Q: What does ML-r²SCAN+rVV10 give for a-Te0.45Bi0.29La0.14Ta0.12O1.85 (remark: a learned potential made the glass)?
A: The ΔEf is -1.83 eV/atom.

Q: What does ML-r2SCAN give for Fe0.6Co0.21B0.19 metallic glass (remark: a learned potential made the glass)?
A: The ΔEf is 0.02 eV/atom.

Q: What does ML-r2SCAN give for Co0.59Hf0.19Nb0.19Al0.03 metallic glass (remark: a learned potential made the glass)?
A: The ΔEf is -0.05 eV/atom.

Q: What does ML-r²SCAN+rVV10 give for a-Ge0.74Zr0.14Zn0.12O1.88 (remark: a learned potential made the glass)?
A: The ΔEf is -1.96 eV/atom.

Q: What does ML-r²SCAN+rVV10 give for a-Sn0.38As0.48S0.14 (remark: a learned potential made the glass)?
A: The ΔEf is -0.05 eV/atom.

Task: estimate the ML-r²SCAN+rVV10 result for a-Hf0.56Ti0.4Ta0.04O2.02 (remark: a learned potential made the glass).
Answer: ΔEf -3.53 eV/atom

Q: What does ML-r²SCAN+rVV10 give for a-Zn0.45Sn0.43Zr0.12O1.55 (remark: a learned potential made the glass)?
A: The ΔEf is -1.95 eV/atom.

Task: estimate the ML-r²SCAN+rVV10 result for amorphous Ba47Al37Si16 oxynitride with 50% N (remark: a learned potential made the glass).
Answer: ΔEf -2.12 eV/atom

Q: What does ML-r²SCAN+rVV10 give for a-Sn0.08Ge0.3S0.62 (remark: a learned potential made the glass)?
A: The ΔEf is -0.27 eV/atom.

Q: What does ML-r²SCAN+rVV10 give for a-Al0.54Lu0.46O1.5 (remark: a learned potential made the glass)?
A: The ΔEf is -3.49 eV/atom.

Task: estimate the ML-r²SCAN+rVV10 result for a-Al0.56Ti0.33Hf0.11O1.72 (remark: a learned potential made the glass).
Answer: ΔEf -3.31 eV/atom

Q: What does ML-r²SCAN+rVV10 give for amorphous Bi48Ga29Ta19Zr4 oxide (remark: a learned potential made the glass)?
A: The ΔEf is -2.02 eV/atom.

Q: What does ML-r²SCAN+rVV10 give for amorphous hafnium aluminum silicon boron oxynitride (Al/(Hf+Al+Si+B) = 0.31, Si/(Hf+Al+Si+B) = 0.14, B/(Hf+Al+Si+B) = 0.09, N/(N+O) = 0.19) (remark: a learned potential made the glass)?
A: The ΔEf is -2.96 eV/atom.

Q: What does ML-r²SCAN+rVV10 give for melt-quenched amorphous 60Al₂O₃·21.8La₂O₃·18.2HfO₂ (remark: a learned potential made the glass)?
A: The ΔEf is -3.44 eV/atom.

Q: What does ML-r²SCAN+rVV10 give for a-In0.09Ge0.28Se0.38S0.25 (remark: a learned potential made the glass)?
A: The ΔEf is -0.30 eV/atom.

Q: What does ML-r²SCAN+rVV10 give for a-B0.51Zr0.23Sc0.19Ti0.07O1.65 (remark: a learned potential made the glass)?
A: The ΔEf is -3.11 eV/atom.